# Values estimated by a neural network for known or invented materials (not calculations)

[ML-r²SCAN] orthorhombic K2CaIn7 (010) surface (Cmcm, No. 63): E_surf = 0.38 J/m^2